Estimates for ideal, clean interfaces

We ran estimated r2SCAN+rVV10 on Fm-3m CoSi2(111) on Imm2 Cu2SnTe3(101) and found that its work of separation is 1.5 J/m².

We ran estimated r2SCAN+rVV10 on an orthorhombic Nb2C(100)/tetragonal Ca4As2O(001) stack (remark: this method failed a lab check: work of separation) and found that its work of separation is 1.6 J/m².

We ran estimated r2SCAN+rVV10 on Pnnm CuSe2(010) on Immm Na2PtO2(001) (remark: this method failed a lab check: work of separation) and found that its work of separation is 0.5 J/m².

We ran estimated r2SCAN+rVV10 on a cubic TiC(100)/trigonal CaO2H2(0001) stack (remark: this method failed a lab check: work of separation) and found that its work of separation is 0.6 J/m².

When a cubic HfB12(110)/cubic TiRu(110) stack is calculated with estimated r2SCAN+rVV10, the work of separation is 5.3 J/m².

We ran estimated r2SCAN+rVV10 on a rhombohedral Ca2Pt3O8(0001)/rhombohedral RbErO2(0001) stack and found that its work of separation is 0.8 J/m².

When a film of Al(001) on Li2CO3(001) (zabuyelite type) is calculated with estimated r2SCAN+rVV10 (remark: this method failed a lab check: a work of adhesion's change between two substrates), the work of separation is 0.3 J/m².

When a cubic SrHg(111)/hexagonal Ti2GaC(0001) stack is calculated with estimated r2SCAN+rVV10, the work of separation is 2.3 J/m².

We ran estimated r2SCAN+rVV10 on Cmcm CaPtO3(010) on P21/c PrCuS2(001) and found that its work of separation is 2.5 J/m².

When a film of RuAl(110) on N-terminated TaN(0001) (tungsten carbide structure) is calculated with estimated r2SCAN+rVV10 (remark: this method has passed no lab check, and failed one on pairs that react), the work of separation is 4 J/m².

We ran estimated r2SCAN+rVV10 on P63/mmc MoS2(0001) on Pnma CaZrO3(100) and found that its work of separation is 0.4 J/m².

We ran estimated r2SCAN+rVV10 on R-3 ZnPdF6(0001) on R-3 In6WO12(0001) and found that its work of separation is 0.6 J/m².

When a hexagonal Ru7B3(11-20)/hcp Lu(0001) stack is calculated with estimated r2SCAN+rVV10, the work of separation is 4.9 J/m².

We ran estimated r2SCAN+rVV10 on a film of Bi(0001) on CaSnO3(001) (orthorhombic perovskite type) (remark: this method failed a lab check: a work of adhesion's change between two substrates) and found that its work of separation is 0.5 J/m².

We ran estimated r2SCAN+rVV10 on a hexagonal Ru(10-10)/tetragonal Tb2O2Te(101) stack (remark: this method failed a lab check: work of separation) and found that its work of separation is 1.9 J/m².

We ran estimated r2SCAN+rVV10 on a rhombohedral Bi(01-12)/cubic Li2S(111) stack (remark: this method failed a lab check: work of separation) and found that its work of separation is 0.2 J/m².